Surrogate-model predictions for known or invented materials (not first-principles results).

ML-r²SCAN+rVV10 predicts that rhombohedral Rb2Zn2Si [No. 166] has a formation enthalpy of -0.06 eV atom⁻¹.

ML-r²SCAN with hybrid band edges predicts that a SiGe channel with an a-Lu2O3 dielectric (remark: a learned potential made the glass; this method failed a lab check) has a conduction band offset (Lu2O3 relative to SiGe) of 2.07 eV.

ML-r2SCAN gives non-crystalline SnO2–In2O3–Al2O3 (81.7 mol% SnO2, 9.5 mol% In2O3, 8.9 mol% Al2O3) (remark: a learned potential made the glass) a total dielectric constant (electronic + ionic) of 14.2.

ML-r²SCAN+rVV10 predicts that orthorhombic LuTeBr [No. 59] has a hole effective mass mh* of 0.42 m0.